Formula & Theory & ΔE$_{v}$ (film relative to the substrate) [eV] \\
\hline
Ibam SiS2(110) on Fd-3m Ca2Ta2O7(110), fit 2 & ML-r2SCAN+rVV10 with HSE06 band edges & -1.28 \\
film of SnF$_{3}$(111) on ZnSiO$_{3}$(100) & ML-r2SCAN+rVV10 with HSE06 band edges & 0.98 \\
I-42d MgGeAs2(001) on Fm-3m Ba2MgWO6(100) & ML-r2SCAN+rVV10 with HSE06 band edges & 3.07 \\
film of CdTe(111)B on MgH$_{2}$(100) & ML-r2SCAN+rVV10 with HSE06 band edges & 2.14 \\
film of CaHBr(001) on ScAlN$_{2}$(010) [wurtzite (10-10)] & ML-r2SCAN+rVV10 with HSE06 band edges & -3.02 \\
film of Ag$_{3}$PS$_{4}$(100) on BaSb$_{2}$O$_{6}$(10-12) & ML-r2SCAN+rVV10 with HSE06 band edges & 2.40 \\
Fm-3m Rb2Se(111) on Fm-3m Li3Sb(111) & ML-r2SCAN+rVV10 with HSE06 band edges & -2.34 \\
film of MgSe(100) on Sb$_{2}$Se$_{3}$(100) & ML-r2SCAN+rVV10 with HSE06 band edges & 0.19 \\
film of B$_{6}$As(10-11) on BaSrTi$_{2}$O$_{6}$(110) [perovskite (100)] & ML-r2SCAN+rVV10 with HSE06 band edges & 1.28 \\
film of InVO$_{4}$(010) on Zn$_{3}$Mo$_{2}$O$_{9}$(001) & ML-r2SCAN+rVV10 with HSE06 band edges & -1.16 \\
film of AlSb(111)B on rhombohedral Ga$_{2}$O$_{3}$(0001) & ML-r2SCAN+rVV10 with HSE06 band edges & 3.64 \\
film of Ba$_{2}$ZrO$_{4}$(110) on GaAs(111)B & ML-r2SCAN+rVV10 with HSE06 band edges & -2.62 \\